La2S3 (Ia-3), temperature: 300; ML-r2SCAN; average LTC at 300 K excluding isotope scattering, from r2SCAN Boltzmann transport calculations: 3.7 W/mK
hexagonal Rh$_{2}$(GeO$_{3}$)$_{3}$ (P6$_{3}$/m), T/K = 300; ML-r2SCAN+U; lattice thermal conductivity κ$_{pure}$ of isotopically pure material: 10.2 W/mK
tetragonal ZrScCuSe$_{2}$S$_{2}$ (P4/mmm), temperature: 300; ML-r2SCAN; average LTC at 300 K excluding isotope scattering, from r2SCAN Boltzmann transport calculations: 3.7 W/mK
tetragonal GdAlIn$_{2}$O$_{6}$ (I-4m2), T/K = 300; ML-r2SCAN+U; lattice thermal conductivity κ$_{pure}$ of isotopically pure material: 8.0 W/mK
monoclinic Ba$_{2}$HfTe$_{4}$ (P2$_{1}$/c), T/K = 300; ML-r2SCAN; lattice thermal conductivity κ$_{pure}$ of isotopically pure material: 0.36 W/mK
monoclinic KCo$_{3}$FeO$_{8}$ (C2/m), T/K = 300; ML-r2SCAN+U; lattice thermal conductivity κ$_{pure}$ of isotopically pure material: 19.3 W/mK
tetragonal InGe$_{2}$BiC$_{2}$N$_{2}$ (I-4); ML-r2SCAN+rVV10; average LTC at 300 K excluding isotope scattering, from r2SCAN Boltzmann transport calculations: 14.8 W/mK
Lu4Zr3O12 (R3m); ML-r2SCAN; average LTC at 300 K excluding isotope scattering, from r2SCAN Boltzmann transport calculations: 2.46 W/mK
orthorhombic Sr$_{5}$(BO$_{3}$)$_{3}$F (Pnma), T/K = 300; ML-r2SCAN; lattice thermal conductivity κ$_{pure}$ of isotopically pure material: 1.37 W/mK
triclinic C$_{24}$H$_{10}$Br$_{2}$F$_{8}$N$_{4}$ (P-1), T/K = 300; ML-r2SCAN+rVV10; lattice thermal conductivity κ$_{pure}$ of isotopically pure material: 1.63 W/mK
orthorhombic NaAuCl$_{4}$ (Pbcn), T/K = 300; ML-r2SCAN+rVV10; lattice thermal conductivity κ$_{pure}$ of isotopically pure material: 0.68 W/mK
triclinic Ba$_{4}$HfN$_{4}$ (P-1), T/K = 300; ML-r2SCAN; lattice thermal conductivity κ$_{pure}$ of isotopically pure material: 1.01 W/mK